However they are worded, all statements below give machine-learned estimates of the named method's results, not calculations or measurements. Some random noise has been added.

We report the ML-estimated HSE06 pair binding energy for the 1NN complex of the Ru-on-Si substitution with a single Sc interstitial in SiGe (remark: all defects neutral) as 1.49 eV.
As for one H atom in an interstitial position and Al occupying one Mo site on neighbouring sites in bulk 2H-MoS2, the pairing energy (isolated neutral defects minus neutral pair, positive if bound) with ML-estimated HSE06 comes out at 1.65 eV.
What does ML-estimated HSE06 give for the defect-defect binding energy of a complex of As substituting for N and the Mn_Si substitutional defect at nearest-neighbour separation in Si3N4 (remark: all defects neutral)? 1.96 eV.
Question: For Ag(001)/Nb2O5(111) (B-type pentoxide structure) with Cl at a coverage of 1/2 ML between film and substrate (remark: this method failed a lab check: a work of adhesion's change between two substrates), what is the relaxed work of separation in ML-estimated r2SCAN+rVV10? Answer: 0.44 J/m2.
Within ML-estimated r2SCAN, the segregation energy (minimum dopant energy over interface sites minus its energy within the semiconductor) for In on the Si sublattice at the Si(111) face beneath a layer of Hf5Si3 (Mn5Si3 type) (remark: an idealized interface) comes to -1.16 eV.
Within the ML-estimated r2SCAN+rVV10 approximation, the separation energy per unit area (after relaxation, impurity kept on the side that minimizes the energy) for lithiophosphate-type Li3PO4(010) covered first with 3.4 S atoms per square nanometre and then with Pd(001) (remark: this method failed a lab check: a work of adhesion's change between two substrates) takes the value about 0.66 J/m².
Modelling a pair of adjacent defects in Si2N2O (Cmc21) comprising As on the O sublattice and a single W interstitial (remark: all defects neutral) with ML-estimated HSE06, one finds that the pair binding energy is 4.4 eV.
The ML-estimated HSE06 defect-pair binding energy (all species neutral, positive for attraction) for the Co_Ge substitutional defect directly beside a vacant Ge site in GeO2 (P3121) is about 3.4 eV.
Next is one Pt atom in place of a host Ge atom and the Co_Ge substitutional defect side by side in GeO2 (P3121), where ML-estimated HSE06 puts the neutral complex binding energy at 2.2 eV.
Property: dopant segregation energy (best interface site relative to the semiconductor interior, negative if the interface is preferred); system: Sn at a site normally held by Si at the plane of contact between NbIr and SiGe(001) (remark: an idealized interface); ML-estimated r2SCAN value: 0.0 eV.
For a complex of an interstitial Mn atom and an interstitial Cl atom at nearest-neighbour separation in zinc-blende ZnTe, the ML-estimated HSE06 pair binding energy (energy of the isolated neutral defects minus that of the neutral pair) is 1.79 eV.
Q: What is the ML-estimated r2SCAN dopant segregation energy (best interface site relative to the semiconductor interior, negative if the interface is preferred) for Er on SiGe(001) with the Mo_i defect at the interface (remark: an idealized interface)? A: -1.73 eV.
[ML-estimated HSE06] The defect-pair binding energy for a pair of adjacent defects in AlN (P63mc) comprising the H_i defect and one Li atom in place of a host Al atom (remark: all defects neutral) is 5.3 eV.
